# Machine-learning estimates (not calculations)

CsRbGdLuTe4 (Pmma), (100) slab
functional: ML-r²SCAN+rVV10
valence band maximum below the vacuum level: 3.49 eV

SrCu6HgIn6O14 (R-3), (21-31) surface
functional: ML-DFT-PBEsol
valence band maximum below the vacuum level: 4.70 eV